ML-r²SCAN predicts that Mg2Au3Zn4Si (space group P-4m2) has a states at the Fermi level of 0.28 per eV per atom.
ML-r²SCAN gives Mg7Sc7Ti7Zn7Ga11 (space group C2) a states at the Fermi level of 0.37 per eV per atom.
ML-r²SCAN gives InGaCu4Pd18 (space group Pmmm) a states at the Fermi level of 0.9 per eV per atom.
ML-r²SCAN gives Cu4 Ga2 Sc3 (space group P3̄m1) a states at the Fermi level of 0.39 per eV per atom.
ML-r²SCAN predicts that Ba6 C6 O1 Tc2 (space group R3̄) has a states at the Fermi level of 0.41 per eV per atom.
ML-r²SCAN predicts that Co1 Ge3 Y2 (space group Pmm2) has a states at the Fermi level of 0.43 per eV per atom.
ML-r²SCAN predicts that Al4 Ga6 O5 Sc30 (space group Pbcm) has a states at the Fermi level of 0.63 per eV per atom.
ML-r²SCAN predicts that In1 Nb2 S2 (space group P4/mbm) has a states at the Fermi level of 0.47 per eV per atom.
ML-r2SCAN+rVV10 predicts that Ni1 S2 Se4 Ta2 (space group I4̄) has a states at the Fermi level of 0.16 per eV per atom.
ML-r²SCAN predicts that Cu3 S4 Sc1 (space group I4̄2m) has a states at the Fermi level of 0.7 per eV per atom.
ML-r²SCAN predicts that La2Ga5Zn5 (space group Pmmm) has a states at the Fermi level of 0.31 per eV per atom.
ML-r2SCAN+rVV10 gives SrLaCrCoO (space group P4/mmm) a states at the Fermi level of 0.35 per eV per atom.